Surrogate-model predictions

diamond, vacancy of C next to interstitial N by estimated HSE06 (remark: shallow levels aren't counted) -> E(0/-1) − E_VBM 2.64 eV
α-Al2O3 (R-3c), 1NN complex of P substituting for O with the Te_O substitutional defect by ML-estimated HSE06 (remark: shallow levels aren't counted) -> energy of the +5/+3 transition above the valence band top 0.95 eV
zinc-blende AlAs, first-neighbour pair formed by a single Hf atom replacing Al and Si substituting for Al by ML-predicted HSE06 (remark: shallow levels aren't counted) -> location of ε(+1/0) above the valence band edge 1.94 eV
HfZrO4 (Pc), substitutional Al on the Zr site in the first coordination shell of the O monovacancy, an ordered alloy by ML-estimated HSE06 (remark: shallow levels aren't counted) -> transition level above valence band (0/-1) 4.37 eV